Machine-learning estimates for real and hypothetical materials (not simulated directly)

Task: estimate the ML-HSE06+SOC result for an AlSb$_{0.1875}$As$_{0.8125}$/Ga$_{0.3125}$Al$_{0.6875}$As heterostructure, (001) orientation, at the in-plane lattice constant of Al$_{0.9375}$Ga$_{0.0625}$As$_{0.3125}$P$_{0.6875}$ (remark: this method failed a lab check).
Answer: ΔE$_c$ (Al$_{0.6875}$Ga$_{0.3125}$As relative to AlAs$_{0.8125}$Sb$_{0.1875}$) 0.27 eV

Q: What does ML-r²SCAN give for a (110) slab of Dy4InAl3B16 [Pmm2]?
A: The surface formation energy is 1.93 J/m2.

Q: What does ML-r²SCAN give for amorphous Y$_{17}$Ge$_{16}$Te$_{67}$ (remark: a learned potential made the glass)?
A: The zero-frequency dielectric constant is 24.9.

Task: estimate the ML-r²SCAN result for tetragonal Cr$_2$Mn$_3$As$_3$ [I4/mmm, no. 139].
Answer: elastic shear modulus 35.7 GPa

Q: What does ML-r²SCAN give for trigonal LaZrSbO$_6$ [P312, no. 149]?
A: The heat of formation is -2.92 eV atom⁻¹.

Q: What does ML-HSE06+SOC give for a Cd$_{0.3125}$Zn$_{0.6875}$Se/ZnSe$_{0.875}$S$_{0.125}$ heterostructure, (001) orientation, at the in-plane lattice constant of Zn$_{0.875}$Cd$_{0.125}$Se (remark: this method failed a lab check)?
A: The ΔE$_c$ (ZnS$_{0.125}$Se$_{0.875}$ relative to Zn$_{0.6875}$Cd$_{0.3125}$Se) is 0.33 eV.

Task: estimate the ML-HSE06 result for In on Cd's site in CdGeP2 [I-42d] (remark: further charges may be stable).
Answer: ε(0/-1) − E$_v$ 1.74 eV

Q: What does ML-r²SCAN+rVV10 give for monoclinic ZnSiO$_3$ (100)/hexagonal ZrB$_2$ (10$\bar{1}$1) (remark: this method failed a lab check)?
A: The ideal work of separation (W$_{sep}$) is 2.01 J/m2.

Q: What does ML-r²SCAN+rVV10 with HSE06 band edges give for the Co (10$\bar{1}$0)/1L PtSe$_2$ junction (remark: this method failed a lab check)?
A: The Schottky barrier to the conduction band is 1.10 eV.

Task: estimate the ML-r²SCAN result for tetragonal SrNiPtAl$_2$ [P4/nmm, no. 129].
Answer: Drude plasma energy ħΩ_p 4.48 eV

Q: What does ML-r²SCAN+rVV10 give for triclinic C$_5$H$_{15}$B$_{10}$IO$_2$ [P$\bar{1}$, no. 2]?
A: The heat of formation is -0.24 eV atom⁻¹.

Q: What does ML-r²SCAN+rVV10 give for orthorhombic CdAu$_2$WSe$_4$ [I222, no. 23]?
A: The m$_h$ is 0.68 m_e.